Rough figures, taken from calculations and perturbed at random

- 4H-SiC (P63mc), B on C's site next to vanadium (V, which isn't a vacancy) on Si's site: approximate DFT-HSE06 binding energy (positive if they attract) (between neutral defects) 2.08 eV
- bixbyite In2O3, C on O's site next to Ti on In's site: approximate HSE06 neutral binding energy 0.53 eV
- wurtzite AlN, one Li atom in place of a host Al atom and substitutional Be on the Al site on neighbouring sites: approximate HSE06 neutral-state association energy 0.83 eV
- rhombohedral LaAlO3, N_O substitutional defect directly beside the H_i defect: approximate HSE06 (remark: the host may rearrange around N_O–H_i(+2)) complex binding energy for total charge +2 0.53 eV
- germanium, Sb substituting for Ge paired with an extra, interstitial O atom: approximate HSE06 charge-neutral pair binding energy 0.17 eV
- wurtzite GaN, Mn_Ga-Sn_Ga complex: approximate HSE06 binding energy of the pair in charge state +1 0.15 eV
- hexagonal La2O3 (P-3m1), one H atom in an interstitial position with an empty O lattice site as its nearest neighbour: approximate HSE06 fixed-charge binding energy for v_O(-2) + H_i(-1) → v_O–H_i(-3) -0.1 eV
- β-Ga2O3 (C2/m), Si occupying one Ga site directly beside the Be-on-Ga substitution: approximate HSE06 complex binding energy, Be_Ga(-1) + Si_Ga(+1) → Be_Ga–Si_Ga(0) 0.33 eV
- baddeleyite-type HfO2, N_O-Y_Hf complex: approximate HSE06 (remark: the host may rearrange around N_O–Y_Hf(+5); N_O–Y_Hf(+5) may not be converged; the host may rearrange around N_O(+6); N_O(+6) may not be converged; the host may rearrange around Y_Hf(+1)) binding energy (Fermi level at the host's own trapped hole's level) 1.05 eV
- beta-Si3N4 (P63/m), B on Si's site next to B on Si's site: approximate HSE06 (remark: the host may rearrange around B_Si–B_Si(+1)) pair binding energy (B_Si(0) + B_Si(0) + h⁺ → B_Si–B_Si(+1)) 1.57 eV
- monoclinic ZrO2, complex of an extra H atom between lattice sites and interstitial F at nearest-neighbour separation: approximate HSE06 (remark: F_i–H_i can rearrange into a lower defect; F_i can rearrange into a lower defect) binding energy (positive if they attract) (F_i(-1) + H_i(-1) → F_i–H_i(-2)) -0.02 eV
- alpha-quartz SiO2, nearest-neighbour configuration of substitutional C on the O site and the C_O substitutional defect: approximate HSE06 (remark: C_O–C_O(-4) may not be converged) binding energy (positive if they attract) (C_O(-2) + C_O(-2) → C_O–C_O(-4)) -2.72 eV
- periclase (MgO), Al on Mg's site next to a vacancy of Mg: approximate HSE06 charge-conserving binding energy for Al_Mg(+1) + v_Mg(+1) → Al_Mg–v_Mg(+2) 0.05 eV
- rutile GeO2, As substituting for Ge next to N substituting for O: approximate HSE06 (remark: As_Ge–N_O(+6) may not be converged; the host may rearrange around As_Ge–N_O(+6); N_O(+5) can rearrange into a lower defect; N_O(+5) may not be converged; the host may rearrange around N_O(+5)) Fermi-level-dependent binding energy at the valence band's top -0.72 eV
- wurtzite BeO (P63mc), O monovacancy next to a single Li atom replacing Be: approximate HSE06 binding energy (positive if they attract) (Fermi level at mid-gap) 0.41 eV
- C (Fd-3m), first-neighbour pair formed by the Si_C substitutional defect and the B-on-C substitution: approximate HSE06 binding energy at E_F = mid-gap -1 eV
- cubic Y2O3 (Ia-3), F-on-O substitution immediately neighbouring a vacancy on the O sublattice: approximate HSE06 (remark: F_O–v_O(-1) has rearranged away from the named sites) binding energy (positive if they attract) (F_O(-1) + v_O(0) → F_O–v_O(-1)) 0.14 eV
- In0.5Ga0.5As, with In and Ga in alternate (001) planes (the real alloy is mostly random), Si on In's site next to a vacancy of Ga: approximate HSE06 (remark: Si_In–v_Ga can rearrange into a lower defect; v_Ga can rearrange into a lower defect) complex binding energy with E_F at mid-gap 0.97 eV
- zinc-blende GaSb (F-43m), nearest-neighbor pair of a missing gallium atom and a Si_Sb substitution: approximate HSE06 (remark: Si_Sb–v_Ga can rearrange into a lower defect) pair binding energy for a Fermi level at the valence band's top 0 eV
- zinc-blende GaAs, vacancy on the As site beside a Zn atom occupying a Ga site: approximate HSE06 (remark: v_As can rearrange into a lower defect) stabilization energy of the pair in Zn_Ga(-1) + v_As(+3) → Zn_Ga–v_As(+2) 1.61 eV
- α-Al2O3, complex of nitrogen substituting for oxygen and zirconium at an aluminum site: approximate HSE06 charge-neutral pair binding energy 4.41 eV
- Si-I, B in place of one Si atom next to Bi in place of one Si atom: approximate HSE06 binding energy in the neutral charge state 1.76 eV
- crystalline InGaZnO4, with Ga and Zn ordered in rows, complex of Al substituting for Zn and a F interstitial: approximate HSE06 (remark: F_i can rearrange into a lower defect) binding energy (positive if they attract) (between neutral defects) 2.54 eV
- fluorite CaF2, La on Ca's site next to a vacancy of Ca: approximate HSE06 fixed-charge binding energy (q = -1) 1.46 eV